1. La3Zn2SnAu3 (C2): ML-r²SCAN ρ × λ (best axis) 22.1 ×10⁻¹⁶ Ω m²
2. Y4Pt3Au (Pmm2): ML-r²SCAN ρ × λ (best axis) 10.6 ×10⁻¹⁶ Ω m²